# Machine-learning estimates for known or invented materials

Ba$_{2}$MgTeO$_{6}$ (Fm$\bar{3}$m, cubic), (111) face, from the bulk band edges | ML-HSE06 | IP: 5.04 eV
Co$_{2}$W$_{18}$Lu$_{3}$Cd (P4mm, tetragonal), (113) face | ML-RPBE | energy of hydrogen adsorption with the revised Perdew–Burke–Ernzerhof (RPBE) functional: -0.84 eV
Hf$_{0.4}$Zr$_{0.38}$Al$_{0.15}$Ta$_{0.07}$O$_{1.96}$ glass | ML-r²SCAN+rVV10 (remark: a learned potential made the glass) | per-atom formation energy: -3.59 eV per atom
Si$_{0.66}$Y$_{0.28}$Al$_{0.06}$O$_{1.83}$ glass | ML-HSE06 (remark: a learned potential made the glass) | estimated E$_{g}$ (with band tails): 5.84 eV